Surrogate-model predictions for possibly hypothetical materials (not simulated directly).

With ML-DFT-r2SCAN, we obtain for YPuSi2NiPt in Pmmm a least unscreened plasma energy over polarisations of 1.74 eV. Calculations on MnGe6N8 in Imm2 with ML-DFT-r2SCAN yield an electron polaron binding of 68 meV.